These calculated values have been blurred a little, so none is exact

## α-Al2O3 [R-3c, #167], defect pair of an Al-site vacancy and a substitutional N impurity at the O site
approximate DFT-HSE06 results
remark: N_O–v_Al(+2) can rearrange into a lower defect; N_O–v_Al can rearrange into a lower defect; v_Al can rearrange into a lower defect
association energy for N_O^2+ + V_Al^0 → (N_O-V_Al)^2+ (positive = bound): 5.39 eV

## wurtzite GaN [P63mc, #186], defect pair of a Ga-site vacancy and a substitutional Si impurity at the Ga site
approximate DFT-HSE06 results
association energy for Si_Ga^+ + V_Ga^- → (Si_Ga-V_Ga)^0 (positive = bound): 0.87 eV

## monoclinic HfO2 [P21/c], S on O's site next to W on Hf's site
approximate DFT-HSE06 results
remark: a level of S_O–W_Hf may be missing
association energy for S_O^0 + W_Hf^2+ → (S_O-W_Hf)^2+ (positive = bound): 0.37 eV